Compound  Space group  Theory  Remark  Highest phonon wavenumber at q = 0 (without LO–TO splitting) [1/cm]
As7In10N3  Pm, No. 6  ML-r²SCAN  without LO-TO splitting  524
Cs4KAg3F16  P2/c  ML-r²SCAN+U  without LO-TO splitting  613
Br3NbO7  Pbam, No. 55  ML-r²SCANh  without LO-TO splitting  936
GeO5Te  P2_1, No. 4  ML-r²SCAN+U  without LO-TO splitting  930
Al7BiLu4O24Sc4  I4_1/a, No. 88  ML-HSE  without LO-TO splitting  823
KGaVF6  Cmm2  ML-r²SCAN+U  without LO-TO splitting  586
C20H30N2O6P2  P-1, No. 2  ML-r²SCAN  without LO-TO splitting  3250
As8Cd2In23Rb3Se26  P-1, No. 2  ML-r²SCAN  without LO-TO splitting  258
Ca3O20Si4TeZn6  C2/m, No. 12  ML-r²SCAN  without LO-TO splitting  1037
BiF6Fe  P-1, No. 2  ML-r²SCAN+U  without LO-TO splitting  562
Ca2MnO3  Cc  ML-r²SCAN+U  without LO-TO splitting  523
La5As2O10Br  C2/m  ML-r²SCAN  without LO-TO splitting  739
KO4RbW  Fd-3m, No. 227  ML-r²SCANh  without LO-TO splitting  975
As8Dy8RuSn7  C2, No. 5  ML-r²SCAN  without LO-TO splitting  212
Cu2Ge(PO4)2(OH)2·4H2O  P2_1/c, No. 14  ML-r²SCAN  without LO-TO splitting  3695
O8Sr3Ta2  P-1, No. 2  ML-r²SCANh  without LO-TO splitting  843